Compound  Symmetry  Theory  Predicted E$_g$ [eV]
sodium magnesium iron hydride NaMg$_7$Fe$_4$H$_{24}$  P$\bar{4}$3m, #215  ML-r2SCAN  0.00